Surrogate-model predictions

{"compound": "P-3m1 HfS2(0001) on P63mc GaN(10-10)", "method": "estimated r2SCAN+rVV10", "interfacial work of separation [J/m²]": 0.45}